Within ML-r2SCAN, CaYCuSe2S (001) [Cmcm] (from the bulk band edges) is found to have an ionization potential of 5.02 eV.
Within ML-HSE06, KHF2 (010) [Pnnm] (from the bulk band edges) is found to have an ionization potential of 9.31 eV.
Within ML-r2SCAN, the (001) surface of CaCu2F8 [I422] (from the bulk band edges) is found to have an ionization potential of 9.93 eV.
The (001) surface of SO2 [P212121] (from the bulk band edges) was studied in ML-r2SCAN, where its ionization potential equals 8.19 eV.
Within ML-r2SCAN+rVV10, Ba2In2Se5 (010) [Pbca] (from the bulk band edges) is found to have an ionization potential of 4.81 eV.
RbSbS2 (010) [C2/c] (from the bulk band edges) was studied in ML-HSE06, where its ionization potential equals 4.52 eV.
The (130) surface of GdLuS3 [Cmcm] (from the bulk band edges) was studied in ML-r2SCAN, where its ionization potential equals 5.09 eV.
The (210) surface of SrTiO3 [P4mm] (from the bulk band edges) was studied in ML-HSE06, where its ionization potential equals 6.43 eV.
Eu3B2S6 (010) [C2/c] (from the bulk band edges) was studied in ML-r2SCAN, where its ionization potential equals 2.99 eV.
Within ML-r2SCAN, the (100) surface of LiIn2N3 [Cmc21] (from the bulk band edges) is found to have an ionization potential of 4.88 eV.
Within ML-HSE06, the (100) surface of LaSBr [P21/c] (from the bulk band edges) is found to have an ionization potential of 7.10 eV.
The (100) surface of (NH4)(N3O4) [P21/c] (from the bulk band edges) was studied in ML-r2SCAN, where its ionization potential equals 6.78 eV.